Compound & Symmetry & Case & Functional & Remark & Result \\
\hline
Fe1 Ge3 K2 O9 & P$\bar{1}$, #2 & - & ML-r2SCAN+U & - & shear modulus 34.2 GPa \\
rhombohedral MgB$_9$N(01$\bar{1}$5) grown on hexagonal WSe$_2$(0001) & - & - & ML-r2SCAN+rVV10 & this method failed a lab check & work of separation 0.51 J/m² \\
In1 La1 Pt1 Rh1 & P$\bar{6}$m2, #187 & - & ML-r2SCAN meta-GGA & - & plasma frequency 3.97 eV \\
UAu2Si2 & P4/nmm & - & ML-r2SCAN meta-GGA & - & estimated band gap 0.00 eV \\
rhombohedral RbTmS$_2$(10$\bar{1}$4) on top of half-Heusler DyNiSb(110) & - & - & ML-r2SCAN+rVV10 with HSE06 band edges & 4f levels left out & valence offset (film less substrate) -2.39 eV \\
F12 Se1 Sr2 Te1 & P1, #1 & - & ML-r2SCAN meta-GGA & - & mean electron mass 5.2 m_e \\
Ge1 Pt5 Zn1 & P4/mmm, #123 & (111) surface plane & an ML model of the study of adsorption in HSE06 (starting from r2SCAN's structures) & - & adsorption energy of H by HSE06 -0.70 eV \\
La9Ta11N14 & Pmn21 & - & ML-HSE06 hybrid DFT & - & estimated band gap 0.00 eV \\
LaScO3/LaGa0.75Sc0.25O3 on LaScO3(001) & - & - & an ML model of a dielectric-dependent hybrid + spin-orbit coupling & this method failed a lab check & hole barrier from the first layer into the second -0.05 eV \\
Si$_{0.63}$Ta$_{0.37}$O$_{1.431}$N$_{0.503}$ glass & - & - & ML-r2SCAN meta-GGA & a learned potential made the glass & formation energy -2.34 eV/atom \\
58.3ZnO-19.2In$_2$O$_3$-13.2Ga$_2$O$_3$-9.3SnO$_2$ glass (mol%) & - & - & ML-r2SCAN+rVV10 & a learned potential made the glass & formation energy -1.73 eV/atom \\
amorphous P0.8La0.2O1.67N0.42 on GaN & - & - & ML-r2SCAN with hybrid band edges & a learned potential made the glass; this method failed a lab check & electron barrier 4.04 eV \\
Au5 Mg5 Pt2 & C2/m, #12 & - & ML-r2SCAN meta-GGA & - & plasma frequency 5.93 eV \\
orthorhombic Sb$_2$S$_3$(100) on top of orthorhombic Si$_2$CN$_4$(100) & - & - & ML-r2SCAN+rVV10 with HSE06 band edges & - & valence offset (film less substrate) 1.06 eV \\
As1 Ge2 & P6$_2$22, #180 & - & ML-PBEsol + spin-orbit coupling & - & phonon-limited resistivity at 300 K 29.4 μΩ cm \\
fcc Pd(110) grown on rhombohedral Al$_2$O$_3$(0001) & - & - & ML-r2SCAN+rVV10 & this method failed a lab check & work of separation 1.68 J/m² \\